Estimates, from a fitted model

For each compound: ML-estimated energy gap [electron-volts]; ML-estimated indentation hardness [GPa]; ML-estimated high-frequency dielectric constant
Cs2Cr0.05Sn0.95As2Se9, 1.53, 0.93, 6.2
MgDy2Se4, 2.47, 2.53, 5.5
CaBiO2(NO3), 3.19, 1.87, 3.60
CsErMgSe3, 2.88, 1.83, 4.64
Bi0.06B1.94Se3, 1.98, 3.25, 6.2
CsLiHgS2, 2.52, 1.17, 4.78
Ce2Br6O19, 3.55, 2.48, 3.60
SnS0.74Se1.26, 1.48, 1.67, 8.5
Li3.9H0.1TiO4, 4.96, 4.91, 3.14
DyScCuSe3, 1.19, 2.90, 8.5
BaRb3InS4, 3.11, 1.21, 3.86
CaAg2SnSe4, 1.29, 1.21, 7.9
SnCl2O3F2, 3.74, 1.21, 2.74
Rb0.9K0.1Be4As3, 1.37, 5.7, 7.7
GaSb0.92Ge0.08, 0.64, 4.30, 14.7
H2CNCl3 [P21/c], 5.12, 0.72, 2.76
Sr0.3Ca2.7V2O8, 3.49, 5.4, 3.55
Cs4P4Ge0.97Sn0.03Se12, 1.99, 1.08, 4.89
Cs3Ho0.4Bi1.6Cl9, 3.40, 0.69, 3.30
Si0.8Al0.2C, 2.85, 25.6, 6.5
Rb0.6Cs0.4CeSe2, 2.37, 1.45, 4.30
Gd6S0.25Mo0.75O12 [R-3], 3.17, 7.6, 4.29
GaSe0.9Te0.1, 1.95, 1.71, 7.5
RbSrB5O9 [P2_1/c], 4.47, 6.4, 2.53
Na6VS5Cl, 2.20, 1.44, 3.67
BiOBr0.71I0.29, 1.99, 1.37, 6.8
Hg7.125Au0.375As4Cl6, 1.89, 0.71, 6.9
TlGa1.21W0.79O6 [Fd-3m], 2.80, 7.4, 5.00
MoScN3, 1.53, 8.8, 8.6
Mg0.4Cd1.6GeO4, 3.63, 5.4, 3.41
EuHS2, 1.98, 2.44, 6.3
Ga6Te10Au, 0.94, 2.23, 9.7